# Values estimated by a neural network (not first-principles results)

At the ML-r2SCAN meta-GGA level, Pd7Sn4Ag6MgC2 (#123) shows a plasma frequency of 4.67 eV.
At the ML-r2SCAN meta-GGA level, CuFe2Mg (#123) shows a plasma frequency of 5.54 eV.
At the ML-r2SCAN meta-GGA level, Ti6C4Sb (#63) shows a plasma frequency of 2.51 eV.
According to ML-r2SCAN+rVV10, Mn5Se8 (#12) has a plasma frequency of 2.19 eV.
At the ML-r2SCAN+rVV10 level, Y6As5Se (#12) shows a plasma frequency of 3.35 eV.
At the ML-r2SCAN meta-GGA level, Y2MgI3 (Pmn21) shows a plasma frequency of 1.57 eV.
At the ML-r2SCAN meta-GGA level, ZrNbSbPd (#11) shows a plasma frequency of 3.05 eV.
At the ML-r2SCAN meta-GGA level, Co2Ge (#62) shows a plasma frequency of 3.14 eV.